Estimates for ideal, clean interfaces

surrogate r2SCAN+rVV10 run on cubic Laves phase YRh2(110)/chalcopyrite-type zinc tin antimonide (110) interface (remark: this method failed a lab check: work of separation) finished: ideal work of separation (W_sep) = 2.57 J/m^2
surrogate r2SCAN+rVV10 run on cubic YPt3(100)/layered hexagonal MgMoN2(10-12) interface (remark: this method failed a lab check: work of separation) finished: ideal work of separation (W_sep) = 2.89 J/m^2
surrogate r2SCAN+rVV10 run on rhombohedral boron subphosphide (0001)/cuprite cuprous oxide (111) interface finished: ideal work of separation (W_sep) = 2.88 J/m^2
surrogate r2SCAN+rVV10 run on orthorhombic trinickel boride (001)/hexagonal gallium nitride (10-10) interface (remark: this method failed a lab check: work of separation) finished: ideal work of separation (W_sep) = 3.4 J/m^2
surrogate r2SCAN+rVV10 run on trigonal CaMg2Bi2(0001)/orthorhombic molybdenum trioxide (100) interface finished: ideal work of separation (W_sep) = 1.18 J/m^2
surrogate r2SCAN+rVV10 run on orthorhombic disilicon dinitride oxide (100)/rhombohedral molybdenum disulfide (0001) interface finished: ideal work of separation (W_sep) = 0.32 J/m^2
surrogate r2SCAN+rVV10 run on hexagonal tungsten disulfide (0001)/cubic zinc sulfide (100) interface finished: ideal work of separation (W_sep) = 0.32 J/m^2
surrogate r2SCAN+rVV10 run on orthorhombic Pd2B(110)/orthorhombic CsS(011) interface (remark: this method failed a lab check: work of separation) finished: ideal work of separation (W_sep) = 0.75 J/m^2